Ti2Cr15Ni3Ag2 in Ima2 / ML-r2SCAN / density of states at the Fermi level 0.560 per eV per atom
(001) ordered In1.5Al0.5O3 surface in P-1 / ML-r2SCAN / direction-averaged surface stress (tensile positive) 0.74 N/m